Calculated results with some random noise added

At the approximate HSE level, the vacancy-vacancy pair (V_{Zn}–V_{Zn}) in TeZn (remark: the host may rearrange around v_Zn–v_Zn(0); v_Zn–v_Zn can rearrange into a lower defect) shows a transition level below conduction band (0/-2) of 1.61 eV.
According to approximate HSE, the Mg-H pair (Mg_{Ti}–Hᵢ) in rutile O₂Ti (remark: sensitive to the host's soft mode; the host may rearrange around Mg_Ti–H_i(+1)) has a binding energy (positive if they attract) (Mg_Ti(0) + H_i(+1) → Mg_Ti–H_i(+1)) of 0.24 eV.
According to approximate HSE, the Ga-vacancy pair (Ga_{Ge}–V_{Ge}) in Ge has a binding energy (positive if they attract) (Fermi level at mid-gap) of 0.47 eV.
According to approximate HSE, Si on Al's site next to Si on Al's site in theta-Al2O3 (C2/m) has a transition level above valence band (+2/0) of 4.81 eV.
According to approximate HSE, B on Al's site next to C on N's site in wurtzite AlN (P63mc) has a binding energy (positive if they attract) (Fermi level at the conduction band's bottom) of 0.51 eV.
At the approximate HSE level, the Li-Mg pair (Li_{Zn}–Mg_{Zn}) in OZn (remark: a level of Li_Zn(0) may be missing; Li_Zn probably holds its hole too weakly here) shows a binding energy (positive if they attract) (Li_Zn(0) + Mg_Zn(0) → Li_Zn–Mg_Zn(0)) of 0.45 eV.
At the approximate HSE level, the Ca-Nb pair (Ca_{Hf}–Nb_{Hf}) in baddeleyite-type HfO₂ shows a transition level above valence band (-1/-2) of 4.23 eV.
According to approximate HSE, the Mg-F pair (Mg_{Si}–Fᵢ) in 4H-CSi has a binding energy (positive if they attract) (Mg_Si(0) + F_i(+1) → Mg_Si–F_i(+1)) of 1.38 eV.
According to approximate HSE, S on As's site next to a vacancy of Ga in CuAu-I ordered InGaAs2 (P-4m2) (an ordered alloy) has a transition level below conduction band (-1/-2) of 0.54 eV.
At the approximate r²SCAN level, vacancy-mediated Te diffusion on the As sublattice in zincblende AsB (F4̄3m) (q = -2) (remark: In r2SCAN the search met a form with two or more host atoms on other elements' sites, 8.0 eV under the path's top; The r2SCAN search in 64 sites also met a path whose top is at only about 7.8 eV; The program warned of excitonic_instability at the lowest form or on the highest hop, so an electronic state may not be the lowest) shows a migration barrier (in all three dimensions) of 8.97 eV.
According to approximate HSE, the In-Na pair (In_{Si}–Naᵢ) in Si has a binding energy (positive if they attract) (between neutral defects) of 1.66 eV.
According to approximate HSE, the C-S pair (C_{O}–S_{O}) in low quartz (O₂Si) has a transition level above valence band (+1/0) of 2.95 eV.
According to approximate HSE, the Be-In pair (Be_{Ga}–In_{Ga}) in AsGa has a binding energy (positive if they attract) (between neutral defects) of 0.1 eV.
At the approximate r²SCAN level, vacancy-mediated Si diffusion on the Zr sublattice in monoclinic O₂Zr (P2₁/c) (q = -4) shows a migration barrier (within the (0 1 -1) plane) of 4.23 eV.
According to approximate HSE, N on Se's site next to interstitial H in 2H-WSe2 (P63/mmc) has a binding energy (positive if they attract) (Fermi level at the conduction band's bottom) of 2.29 eV.
According to approximate HSE, B on Si's site next to P on Si's site in beta-Si3N4 (P63/m) has a transition level above valence band (+1/0) of 0.22 eV.